{"compound": "amorphous Ta0.87Sc0.07Te0.06O2.4", "method": "ML-r2SCAN", "remark": "a learned potential made the glass", "DC dielectric constant": 19}
{"compound": "amorphous Al58Si27Ti15 oxide", "method": "ML-r2SCAN", "remark": "a learned potential made the glass", "DC dielectric constant": 8}